Machine-learning estimates, not calculations

| formula | case | theory | remark | 0/-1 level, VBM-referenced [eV] |
|---|---|---|---|---|
| zinc-blende InP | V_In-N_i pair | ML-HSE06 | shallow levels aren't counted | 0.69 |